YHClF (space group R-3m) by ML-r2SCAN+rVV10 -> effective hole mass 1.96 mₑ
Tl8Li8YBi7Cl40 (space group P-1) by ML-HSEsol -> predicted electronic band gap 4.08 eV
LiBOS (space group Cc) by ML-DFT (r2SCAN) -> shear modulus 64 GPa
film of Hf5Te4(100) (I4/m) on Ag2ZnSiS4(010) (Pc) by ML-r2SCAN+rVV10 with HSE06 band edges (remark: this method failed a lab check) -> ΦBn 0.83 eV
LiCa3P2H (space group Pnma), temperature: 300 by ML-DFT (r2SCAN) -> direction-averaged phonon thermal conductivity of the isotopically pure crystal at 300 K from the Boltzmann transport equation with r2SCAN 3.8 W/(m·K)
Ag2MgSiSe4(101) surface (space group I-4) by ML-r2SCAN+rVV10 -> surface formation energy 0.49 J m-2
CdTiO3 (space group Ima2), (010) surface by ML-DFT (r2SCAN) -> ionization potential 6.71 eV
HoTa3O9(10-1) surface (space group P21/m), from the bulk band edges by ML-hybrid DFT (HSE06) (remark: 4f levels left out) -> ionization potential 7.50 eV